Values estimated by a neural network (not simulated directly)

ML-r2SCAN run on rhombohedral SrSnTe₂ [#166] finished: vibrational free energy (100 K) = 4.8 meV/atom
ML-r2SCAN+rVV10 run on triclinic CuC₁₀N₄H₄Se₄Cl₂ [#2] finished: vibrational free energy (100 K) = 140.5 meV/atom
ML-r2SCAN run on rhombohedral Ba₃Dy₄O₉ [#155] finished: vibrational free energy (100 K) = 42.2 meV/atom
ML-r2SCAN run on tetragonal TaMo₂ [#141] finished: vibrational free energy (100 K) = 30.6 meV/atom